Machine-learning estimates, not calculations

formula; case; method; remark; result
monoclinic HfO2; Mo on Hf's site next to Ta on Hf's site; ML-predicted HSE06; -; reaction energy gain for Mo_Hf(-2) + Ta_Hf(-1) → Mo_Hf–Ta_Hf(-3) 0.02 eV
α-Al2O3; Zn at an Al site next to an extra, interstitial F atom; ML-HSE06; shallow levels aren't counted; location of ε(+1/0) above the valence band edge 0.47 eV
Hf0.5Zr0.5O2 in hafnia's polar orthorhombic form, with Hf and Zr in alternate (001) planes; Mg atom occupying a Hf site next to an extra, interstitial Fe atom; surrogate HSE06; shallow levels aren't counted; (+1/0) level measured from the valence band maximum 2.45 eV
4H-SiC; substitutional Al on the Si site immediately neighbouring Te at a site normally held by Si; ML-predicted HSE06; -; fixed-charge binding energy for Al_Si(-1) + Te_Si(+2) → Al_Si–Te_Si(+1) 0.89 eV
zinc-blende GaSb; As atom occupying a Ga site next to Be replacing a Ga atom; ML-estimated HSE06; -; energy released by the reaction As_Ga(+1) + Be_Ga(-1) → As_Ga–Be_Ga(0) 0.25 eV
zinc-blende InP; nearest-neighbour configuration of a single O interstitial and one F atom in place of a host P atom; estimated HSE06; shallow levels aren't counted; transition level below conduction band (+2/0) 0.48 eV
silicon; nearest-neighbour configuration of the Te_Si substitutional defect and the Cu interstitial; ML-predicted HSE06; -; association energy for Te_Si(+1) + Cu_i(+1) → Te_Si–Cu_i(+2) -0.11 eV
quartz-type GeO2; Al-on-Ge substitution paired with one Ag atom in place of a host Ge atom at nearest-neighbour distance; estimated HSE06; shallow levels aren't counted; ε(-1/-2) referenced to the valence band edge 2.53 eV